ML-DFT-r2SCAN predicts that SiO2 with a V3W metal gate (remark: a learned potential made the glass; this method failed a lab check) has an effective workfunction Φ_eff of 3.97 eV.